Surrogate-model predictions

Task: estimate the surrogate HSE06 result for interstitial Fe adjacent to antisite O on the Hf sublattice in m-hafnium oxide.
Answer: association energy for neutral pair from neutral constituents (positive if bound) 2.98 eV

Task: estimate the ML-predicted HSE06 result for Al on Si's site next to interstitial Cu in 4H-SiC (P63mc).
Answer: association energy for neutral pair from neutral constituents (positive if bound) 3.41 eV